Task: estimate the ML-r²SCAN with hybrid band edges result for a film of amorphous SmYO3 on 4H-SiC (remark: a learned potential made the glass; this method failed a lab check; 4f levels left out).
Answer: conduction-band offset ΔEc (SmYO3 relative to 4H-SiC) -0.2 eV

Task: estimate the ML-r²SCAN with HSE06's shift result for amorphous Ge49Si5Sb17S29 (at.%) (remark: a learned potential made the glass; this method failed a lab check).
Answer: predicted Tauc optical gap 0.5 eV

Q: What does ML-DFT (r2SCAN) give for a neutral Ge vacancy in LaAu2Ge2 (space group I4/mmm) (Ge-rich)?
A: The E_f is 0.9 eV.

Task: estimate the ML-r²SCAN+rVV10 with HSE06 band edges result for Im-3m W(100) on C2/m BiSe2(100) (remark: this method failed a lab check).
Answer: electron barrier height 0.5 eV

Q: What does ML-r²SCAN with HSE06 band edges give for the C_O defect in PbFCl-type NdOCl (optimal growth conditions for forming the defect) (remark: further charges may be stable)?
A: The defect formation energy at mid-gap is 3.3 eV.

Task: estimate the ML-r²SCAN+rVV10 result for Fr2LaBr5 (space group Pnma).
Answer: E_form -2.2 eV atom⁻¹

Q: What does ML-DFT (r2SCAN) give for Ti4Ru5Ir4 (space group I4/m)?
A: The ωp is 3.3 eV.

Q: What does ML-r²SCAN+rVV10 with HSE06 band edges give for monolayer BiOI on TiS2 (remark: this method failed a lab check)?
A: The electron barrier height is 1.1 eV.

Q: What does an ML model of a dielectric-dependent hybrid + SOC give for the LaAlO3–NaTaO3 heterointerface, strained to KNbO3 (001) (remark: this method failed a lab check)?
A: The valence band offset ΔEv (positive if lower in NaTaO3) is 0.2 eV.

Q: What does ML-r²SCAN+rVV10 with HSE06 band edges give for Pd(111) deposited on pseudobrookite-type Ta3N5(110)?
A: The electron barrier height is 0.8 eV.

Q: What does ML-r²SCAN+rVV10 give for amorphous Si0.89La0.11O0.51N0.95 (remark: a learned potential made the glass)?
A: The elastic modulus (E) is 167 GPa.

Task: estimate the ML-DFT (r2SCAN) result for SrSc2O4 (space group Cmcm).
Answer: effective mass of electrons 0.8 m0

Q: What does ML-DFT (r2SCAN) give for In2AlRhSe6 (space group C2/c)?
A: The effective mass (holes) is 1.3 m0.

Task: estimate the ML-DFT (r2SCAN) result for Sr3Ag9Ga2 (space group P31m).
Answer: ωp 3.5 eV

Q: What does ML-DFT (r2SCAN) give for Pd2Ga (space group Pnma)?
A: The Drude plasma frequency calculated with r2SCAN is 4.8 eV.

Task: estimate the ML-r²SCAN+rVV10 with HSE06 band edges result for P6/mmm LaGa2(10-11) on P-3m1 CaO2H2(0001), fit 2 (remark: this method failed a lab check).
Answer: electron barrier height 1.9 eV

Task: estimate the ML-r²SCAN+rVV10 result for Al(111) deposited on antifluorite-type Li2O(111) (remark: this method failed a lab check).
Answer: interface separation energy 0.4 J/m2

Q: What does ML-DFT (r2SCAN) give for Ba21OSe6S8F12 (space group Cm)?
A: The bulk modulus K is 45 GPa.

Q: What does ML-r²SCAN+rVV10 with HSE06 band edges give for the ML WSSe (Se side down)/Os(10-10) interface (remark: this method failed a lab check)?
A: The electron barrier height is 1.0 eV.

Q: What does an ML model of an optimally tuned hybrid with spin-orbit coupling give for Be3Si2O7 (space group R32)?
A: The predicted band gap Eg is 9.7 eV.

Q: What does ML-DFT (r2SCAN) give for Co2NiCu (space group P4mm)?
A: The shear modulus μ is 88 GPa.

Task: estimate the ML-HSE06 + SOC result for the InxGa1−xAs (x = 0.9375)–In0.8125Ga0.1875As0.6875P0.3125 heterointerface, strained to In0.75Al0.25As (001) (remark: this method failed a lab check).
Answer: valence band offset ΔEv (positive if lower in In0.8125Ga0.1875As0.6875P0.3125) 0.1 eV

Task: estimate the ML-r²SCAN+rVV10 result for the (011) SmRhAc surface (space group Pnma).
Answer: surface energy γ 1.0 J/m2

Q: What does ML-r²SCAN+rVV10 with HSE06 band edges give for I-42d AgGaSe2(110) on Fm-3m Mg2Si(110)?
A: The valence band offset ΔEv (positive if lower in Mg2Si) is -1.0 eV.